Machine-learning estimates, not calculations

Q: What does ML-estimated r2SCAN+rVV10 give for C2/c BiVO4(110) on P63mc GaN(10-10)?
A: The work of separation is 1 J/m².